All values below are estimates from a machine-learned model of what the named method would give, not calculations or measurements. Some random noise has been added.

With ML-predicted r2SCAN+rVV10, the relaxed separation work (lower of the values for leaving the impurity on the film or on the substrate) for an interface holding H impurities at 3.0e14 cm⁻² between Ti(0001) and Sr-terminated SrHfO3(010) (remark: this method failed a lab check: a work of adhesion's change between two substrates) is 1.68 J/m2.
Here the pair binding energy for neutral defects (positive means attraction) for B substituting for Ti neighboring Sn substituting for Ti in antiferrodistortive SrTiO3 is given by ML-predicted hybrid DFT (HSE06) as 0.4 eV.
For a system consisting of substitutional oxygen on the silicon site complexed with an interstitial copper atom in zinc-blende GeSi (ordered arrangement of the alloy atoms), the ML-predicted hybrid DFT (HSE06) binding energy E_b (energy released on pairing) for neutral pair from neutral constituents is 1.79 eV.
For the Eu/Ge(100) interface with the Mo interstitial (remark: an idealized interface), ML-predicted DFT (r2SCAN) gives the minimum segregation energy (interface minus semiconductor interior, at the most favourable site) as -3.92 eV.
The E_bind (neutral defects, energy cost of separating the pair) obtained with ML-predicted hybrid DFT (HSE06) for Au on Ti's site next to interstitial Na in rutile TiO2 (P42/mnm) is about 2.6 eV.
The table lists the ML-predicted DFT (r2SCAN) film-substrate work of separation (including relaxation, with the impurity remaining on the surface where it is more stable) for Cu(111) deposited over a sheet density of 1.4e15 Ti atoms per cm² on Pd2Si(0001) (remark: not checked against measurements) as 3.4 J/m2.
Result for the Pt_Si–v_Ge complex in zinc-blende SiGe (ordered mixed crystal), ML-predicted hybrid DFT (HSE06) level, binding energy for neutral defects (positive if bound): about 1.7 eV.
Entry for W on Si's site next to interstitial Cu in Si2N2O (Cmc21): ML-predicted hybrid DFT (HSE06) pairing energy for neutral defects (isolated defects minus complex) = 4.24 eV.
